Machine-learning estimates, not calculations

1. tetragonal Nb5Se4(110) deposited on L12 Ni3Si(110): ML-predicted r²SCAN+rVV10 work of separation 2.45 J/m²
2. rhombohedral CaCN2(01-12) deposited on cubic GaP(100): ML-predicted r²SCAN+rVV10 work of separation 0.77 J/m²
3. Fm-3m HfN(100) on P-3m1 Zr5Te6(11-20): ML-predicted r²SCAN+rVV10 work of separation 1.74 J/m²
4. hexagonal LaZn5(11-21) deposited on tetragonal TiAl(101): ML-predicted r²SCAN+rVV10 work of separation 2.72 J/m²
5. Fm-3m Fe3Si(111) on Im-3m Fe(110): ML-predicted r²SCAN+rVV10 work of separation 4.42 J/m²
6. chalcopyrite-type CuPN2(100) deposited on monoclinic Ga4GeO8(20-1): ML-predicted r²SCAN+rVV10 work of separation 0.93 J/m²
7. F-43m HoNiSb(110) on Pnma LaYO3(001): ML-predicted r²SCAN+rVV10 work of separation 1.98 J/m²
8. P-6m2 TaN(10-10) on P-3m1 Ba3MgNb2O9(01-11): ML-predicted r²SCAN+rVV10 (remark: this method failed a lab check: work of separation) work of separation 1.8 J/m²
9. wurtzite-stannite Cu2ZnSiS4(010) deposited on orthorhombic Li2PdO2(001): ML-predicted r²SCAN+rVV10 work of separation 0.41 J/m²
10. Fd-3m TiW(100) [bcc (100)] on P213 CoSi(111): ML-predicted r²SCAN+rVV10 work of separation 4.76 J/m²
11. bcc Cr(110) deposited on tetragonal Ta3B2(111): ML-predicted r²SCAN+rVV10 work of separation 4.48 J/m²
12. P6/mmm ZrB2(11-20) on Im-3m Ta(100): ML-predicted r²SCAN+rVV10 work of separation 4.5 J/m²
13. P-6m2 TaN(10-10) on Pm-3m NdCd(100): ML-predicted r²SCAN+rVV10 work of separation 2.57 J/m²
14. hexagonal CuScO2(11-22) deposited on tetragonal AgIn5Se8(001): ML-predicted r²SCAN+rVV10 work of separation 1.1 J/m²
15. orthorhombic HfSi2(001) deposited on orthorhombic CuTe(001): ML-predicted r²SCAN+rVV10 work of separation 0.57 J/m²
16. CaFe2O4-type SrIn2O4(001) deposited on cubic Rb2O(100): ML-predicted r²SCAN+rVV10 work of separation 0.8 J/m²
17. anti-ThCr2Si2-type Gd2BiO2(001) deposited on ZrSi2-type HfGe2(010): ML-predicted r²SCAN+rVV10 work of separation 2.74 J/m²
18. tetragonal BaTiO3(100) deposited on tetragonal Bi2O2Se(103): ML-predicted r²SCAN+rVV10 work of separation 1.17 J/m²
19. monoclinic Ta2O5(100) deposited on perovskite GdGaO3(110): ML-predicted r²SCAN+rVV10 work of separation 2.1 J/m²
20. Fm-3m Pt(100) on Pm-3n V3Sb(110): ML-predicted r²SCAN+rVV10 work of separation 6.77 J/m²
21. orthorhombic Ru5Si3(010) deposited on cubic GaAs(100): ML-predicted r²SCAN+rVV10 (remark: this method failed a lab check: work of separation) work of separation 2.44 J/m²
22. cubic CdF2(110) deposited on rhombohedral Y6WO12(01-12): ML-predicted r²SCAN+rVV10 work of separation 1.73 J/m²
23. Fm-3m HfC(100) on I41md TaAs(101): ML-predicted r²SCAN+rVV10 work of separation 2.25 J/m²
24. P6/mmm MgB2(10-11) on Cmcm SrSn(111): ML-predicted r²SCAN+rVV10 work of separation 1.23 J/m²